Approximate values: calculated results with some random noise added.

Question: For Ga incorporated on the Al sublattice paired with Li incorporated on the Al sublattice (Ga_Al–Li_Al) in AlN, what is the lowest energy found relative to the nearest pair (charge -2, 4.37 Å apart) in approximate DFT (r2SCAN)? Answer: -0.28 eV.
Note that the approximate DFT (r2SCAN) lowest energy found relative to the nearest pair (charge -2, 4.24 Å apart) for K incorporated on the Sn sublattice paired with N incorporated on the O sublattice (K_Sn–N_O) in α-OSn (P4/nmm) is about -0.89 eV.
Note that the approximate DFT (r2SCAN) lowest energy found relative to the nearest pair (charge +1, 3.85 Å apart) for Y incorporated on the Al sublattice paired with Zr incorporated on the Al sublattice (Y_Al–Zr_Al) in alpha-Al2O3 (R-3c) is about 0.64 eV.
What does approximate DFT (r2SCAN) give for the lowest energy found relative to the nearest pair (charge 0, 4.61 Å apart) of Cl incorporated on the S sublattice paired with Nb incorporated on the Mo sublattice (Cl_S–Nb_Mo) in 2H-MoS2 (P63/mmc)? 0.6 eV.
